SiCH₂ (space group P3m1, No. 156), V_C defect / ML-HSE06 hybrid DFT (remark: further charges may be stable) / donor level (0/+1) above Ev 1.62 eV
Mg₄MnAu₅ (space group P4/mmm, No. 123) / ML-r2SCAN meta-GGA / ωp 7.10 eV
C₇H₁₀N₂Cl₂ (space group P1̄, No. 2) / ML-r2SCAN+rVV10 / enthalpy of formation -0.23 eV per atom
Na₄TeI₂ (space group I4/mmm, No. 139) / ML-r2SCAN+rVV10 / hole eff. mass 1.83 m₀
glassy Nb₂O₅-doped SrO (22 mol% Nb₂O₅) / ML-r2SCAN with HSE06's shift (remark: a learned potential made the glass; this method failed a lab check) / estimated band gap energy by the Tauc method 4.77 eV
glassy Ge₅₄Co₃₈Ta₈ / ML-r2SCAN meta-GGA (remark: a learned potential made the glass) / dens. 8.64 g/cm^3
As3Cu2 (space group I4/mmm), (103) surface / ML-r2SCAN+rVV10 / work function Φ 4.80 eV
Ti₄As₅Al (space group P4/m, No. 83), V_Al⁰ defect, Al-rich / ML-r2SCAN meta-GGA / E_f 1.30 eV
Sc3Ga2MoRu4Rh2 (space group Pbcm), (100) surface / ML-r2SCAN meta-GGA / work function Φ 4.23 eV
Si(110) [Fd3̄m] on top of SrO₂(001) [I4/mmm] / ML-r2SCAN+rVV10 (remark: this method failed a lab check) / interfacial work of separation 3.93 J/m^2
Sr₄GaRe₃Bi₅Te₃ (space group Pmm2, No. 25) / ML-r2SCAN+rVV10 / bulk modulus B 49.2 GPa
Sc5Si3 on c-BN(001) / ML-r2SCAN with HSE06 band edges (remark: this method failed a lab check) / Ec − EF at the interface 3.20 eV
Fm-3m LaP(100) on Fm-3m CaTe(100) / ML-r2SCAN+rVV10 (remark: this method failed a lab check) / interfacial work of separation 0.65 J/m^2
interface between Al(111) and ZrO₂(111) (baddeleyite type) / ML-r2SCAN+rVV10 (remark: this method failed a lab check) / interfacial work of separation 1.03 J/m^2
Ba₆IrCl₇ (space group Pa3̄, No. 205) / ML-HSE06 hybrid DFT / estimated band gap 0.61 eV
I41/amd ZrSiO4(110) on P63/mmc WS2(0001) / ML-r2SCAN+rVV10 with HSE06 band edges / VBM of ZrSiO₄ relative to WS₂ -4.05 eV
C2221 Y3TaO7(100) on R-3c Al2O3(0001) / ML-r2SCAN+rVV10 (remark: this method failed a lab check) / interfacial work of separation 2.22 J/m^2
Hf₂TiN₄ (space group P6₃/mmc, No. 194) / ML-r2SCAN, quasi-harmonic to first order / mean linear thermal expansion coefficient at 300 K from r2SCAN 9.1 ppm/°C
interface between Ag(111) and SiO₂(100) (rutile type) / ML-r2SCAN+rVV10 with HSE06 band edges / Ec − EF at the interface 2.09 eV
Pb(100)/ML MoTe₂ / ML-r2SCAN+rVV10 with HSE06 band edges (remark: this method failed a lab check) / Ec − EF at the interface 0.47 eV
Li2HfAu (space group Fm-3m), (111) surface / ML-r2SCAN meta-GGA / work function Φ 2.92 eV
PtRh₆Tc₅(001) slab (space group P2/m, No. 10) / ML-RPBE / ΔE_S (RPBE) -1.91 eV
Ca₃SiO(001) [Pnma] on top of Au(111) [Fm3̄m] / ML-r2SCAN+rVV10 (remark: this method failed a lab check) / interfacial work of separation 1.97 J/m^2
amorphous Y88Hf12 oxide / ML-r2SCAN meta-GGA (remark: a learned potential made the glass) / ε(0) 18.7
monolayer MoTe2 on Ag(111) / ML-r2SCAN+rVV10 with HSE06 band edges (remark: this method failed a lab check) / Ec − EF at the interface 0.42 eV
Sr2BN2F (space group Pnma), Be on B's site / ML-r2SCAN with HSE06 band edges (remark: further charges may be stable) / acceptor level (-1/0) above Ev 1.01 eV
melt-quenched amorphous Al₄₃Ge₃₅Ta₂₂ / ML-r2SCAN+rVV10 (remark: a learned potential made the glass) / dens. 7.41 g/cm^3
Ba(OH)I (space group Pnma), neutral O vacancy, O-rich / ML-r2SCAN meta-GGA / E_f 3.73 eV
a-Al₀.₈Hf₀.₂O₁.₆/SiGe stack / ML-r2SCAN with hybrid band edges (remark: a learned potential made the glass; this method failed a lab check) / ΔEc (Al₀.₈Hf₀.₂O₁.₆ relative to SiGe) 2.18 eV
Ni₂SnTe₃(001) slab (space group P2₁, No. 4) / ML-RPBE / ΔE_N (RPBE) 1.88 eV
amorphous Ni36Ga32Si32 oxide / ML-r2SCAN+rVV10 (remark: a learned potential made the glass) / tensile modulus 85 GPa
Ti₃Rh₅/AlGaN₂(0001̄) contact / ML-r2SCAN with HSE06 band edges (remark: this method failed a lab check) / Ec − EF at the interface 1.85 eV